Estimates, from a fitted model

# ML-estimated melting temperature [K]; ML-estimated bulk modulus [GPa]; ML-estimated volume per atom [Å³]; ML-estimated characteristic Debye temperature [K]
FeO3 440 15.6 14.0 261
ordered K0.5Li1.5O 1200 55 11.6 578
Ir3Au7 1500 214 15.9 209
ZnCoHg2Br2F6 800 44.4 17.7 186
La0.3Ce0.7O1.935 2700 178 14.0 434
SrTeMoO6 1200 57 14.8 302
K2SiAs2S6 780 17.8 26 213
Sb3SiF19 430 14.6 14.5 226